zinc oxide (10-10) contacted by scandium monogermanide by ML-r2SCAN with HSE06 band edges (remark: this method failed a lab check) → Ec − EF at the interface -0.30 eV
silicon(111) contacted by Zr3In, with Ge segregated at the interface by ML-r2SCAN with HSE06 band edges (remark: this method failed a lab check) → Ec − EF at the interface 0.29 eV
AlGaSb2(110) contacted by Zr3Au by ML-r2SCAN with HSE06 band edges (remark: this method failed a lab check) → Ec − EF at the interface 0.34 eV
O-terminated diamond(001) contacted by Nb3Pt by ML-r2SCAN with HSE06 band edges (remark: this method failed a lab check) → Ec − EF at the interface 3.19 eV